Estimated by a model fitted to DFT

ML-predicted r2SCAN gives interstitial Mo with charge +1 in CdTe [F-43m] (zinc-blende) a kinetic barrier to long-range diffusion of 0.76 eV.
ML-estimated HSE06 predicts that mobile interstitial Co [+2] in InGaAs2 (ordered zinc-blende) has a hopping barrier for long-range diffusion of 0.51 eV.
ML-r2SCAN gives migration of interstitial Nb in Ga2O3 [C2/m] (β-phase, charge +4) a migration barrier of 1.32 eV.
ML-r2SCAN gives the Y_Ti–V_Ti complex carrying total charge -5 in TiO2 (rutile) an energy barrier for diffusion (excluding formation) of 2.04 eV.
ML-estimated HSE06 gives mobile interstitial Cu in charge state +2 in ZnSe (zinc-blende) a migration energy of 0.36 eV.
estimated r2SCAN predicts that Al_int carrying total charge -1 in β-Si3N4 has an activation energy for migration of 0.58 eV.
ML-estimated HSE06 gives interstitially diffusing As, q = +1 in HfO2 (polar orthorhombic) a migration enthalpy of 1.35 eV.
ML-predicted r2SCAN predicts that Hf migration by the interstitial mechanism in LiTaO3 [R3c] (rhombohedral, charge +4) has a migration enthalpy of 3.59 eV.
ML-r2SCAN predicts that Si-site Re with an adjacent Si vacancy in CoSi2 [Fm-3m] (fluorite-type) has a migration barrier of 2.22 eV.
ML-predicted HSE06 gives the interstitial N atom [+1] in SiC (4H) a rate-limiting migration barrier of 2.62 eV.
ML-r2SCAN gives Br_O + V_O complex in the +3 charge state in SiO2 [P3221] (α-quartz) a migration energy of 3.59 eV.
surrogate DFT (r2SCAN) gives vanadium migration by the interstitial mechanism in GaAs [F-43m] (zinc-blende, charge +1) a migration barrier of 1.02 eV.
ML-estimated r2SCAN predicts that the Pd_Au-V_Au pair in fcc Au has a hopping barrier for long-range diffusion of 0.91 eV.
ML-predicted r2SCAN predicts that Si atom at an interstitial site, q = 0 in zinc-blende GaP has a migration enthalpy of 0.84 eV.
ML-r2SCAN gives Al(i) in charge state +3 in tetragonal SrTiO3 a kinetic barrier to long-range diffusion of 0.81 eV.
ML-r2SCAN predicts that P atom at an interstitial site [+5] in Cu2O (cuprite) has a migration barrier of 1.56 eV.
ML-predicted HSE06 predicts that S_Te–V_Te pair, q = +1 in ZnTe [F-43m] (zinc-blende) has a hopping barrier for long-range diffusion of 1.78 eV.
estimated r2SCAN predicts that Co in interstitial configuration in the +2 charge state in Al2O3 (corundum) has an energy barrier for diffusion (excluding formation) of 3.18 eV.
surrogate r2SCAN gives Na in interstitial configuration, q = +1 in YOF (rhombohedral) a long-range migration barrier of 1.96 eV.
ML-estimated r2SCAN predicts that the +1 state of Nb on the Mg site paired with a Mg vacancy in MgO (rock-salt) has a kinetic barrier to long-range diffusion of 3.4 eV.
ML-predicted HSE06 gives the +1 state of Au_int in ZrO2 [P21/c] (monoclinic) a migration barrier of 2.35 eV.
ML-HSE06 predicts that W in interstitial configuration carrying total charge +6 in quartz-type GeO2 has a migration barrier of 1.65 eV.
ML-predicted r2SCAN predicts that Ta-site Ga with an adjacent Ta vacancy in TaC (rock-salt) has an energy barrier for diffusion (excluding formation) of 4.73 eV.
ML-predicted r2SCAN gives mobile interstitial N carrying total charge -1 in LaAlO3 (rhombohedral) a long-range migration barrier of 1.41 eV.
ML-predicted r2SCAN gives migration of interstitial Zn in SiGe [F-43m] (ordered zinc-blende, charge +1) a diffusion barrier of 0.48 eV.
ML-predicted r2SCAN predicts that interstitial Ni, q = +3 in In2O3 (bixbyite) has an activation energy for migration of 1.12 eV.
ML-HSE06 predicts that Cu migration by the interstitial mechanism in BN [F-43m] (zinc-blende, charge 0) has an activation energy for migration of 0.61 eV.
ML-predicted r2SCAN predicts that interstitial As with charge -1 in ZnO [P63mc] (wurtzite) has a migration barrier of 1.01 eV.
ML-r2SCAN predicts that the Be interstitial with charge +2 in GaSb (zinc-blende) has a long-range migration barrier of 0.57 eV.
ML-predicted HSE06 predicts that As_int carrying total charge +5 in La2O3 [P-3m1] (hexagonal) has a migration enthalpy of 2.01 eV.
estimated r2SCAN predicts that interstitial vanadium diffusion in zircon-type hafnium(IV) silicate (3+ charge state) has a migration barrier of 0.76 eV.
estimated HSE06 predicts that the +2 state of S_O–V_O pair in Sc2O3 [Ia-3] (bixbyite) has a migration barrier of 1.87 eV.